Surrogate-model predictions

{"formula": "bixbyite Y2O3", "case": "complex of substitutional sulfur on the oxygen sublattice and silicon substituting for yttrium", "xc": "ML-predicted HSE06", "remark": "shallow levels aren't counted", "E_C − ε(-2/-3) [eV]": 0.04}